Task: estimate the ML model of a learned potential result for amorphous Te₄₃As₂₈Sb₁₃Se₁₀Si₆.
Answer: mass density ρm 5.16 g/cc